Surrogate-model predictions

ML-HSE06 gives a complex of a single H interstitial and a single Ru atom replacing C at nearest-neighbour separation in 4H-SiC in P63mc an association energy for Ru_C(+1) + H_i(+1) → Ru_C–H_i(+2) of 1.42 eV.

ML-HSE06 gives Zr substituting for Hf beside I on the O site in monoclinic HfO2 a binding energy associated with I_O(+1) + Zr_Hf(0) → I_O–Zr_Hf(+1) of 0.12 eV.